# Neural-network predictions

C7H12INO in Pm by ML-DFT-r2SCAN => ε_inf 2.73
Be2(FeO3)(OH) in Pbca, #61 by ML-DFT-r2SCAN => low-frequency dielectric constant 10.6